These calculated values have been blurred a little, so none is exact

Within approximate HSE06, a complex of fluorine in an interstitial position and a carbon-on-oxygen substitution in monoclinic ZrO2 (P2_1/c) (remark: C_O–F_i(0) can rearrange into a lower defect; the host may rearrange around C_O–F_i(0); C_O–F_i can rearrange into a lower defect; the host may rearrange around F_i(0); F_i can rearrange into a lower defect) is found to have a pairing energy (positive if bound) for neutral pair from neutral constituents of 3.74 eV.

Within approximate HSE06, a complex of a sulfur-on-nitrogen substitution and an iron-on-gallium substitution in wurtzite GaN is found to have a pairing energy (positive if bound) for neutral pair from neutral constituents of 1.79 eV.

A complex of an oxygen-on-carbon substitution and a boron-on-silicon substitution in 4H-SiC was studied in approximate HSE06, where its pairing energy (positive if bound) for EF at the CBM equals 0.56 eV.

Si on Hf's site next to a vacancy of O in HfZrO4 (Pc) (an ordered alloy) was studied in approximate HSE06, where its pairing energy (positive if bound) for (Si_Hf-V_O)⁰ formed from Si_Hf⁰ + V_O⁰ equals 0.22 eV.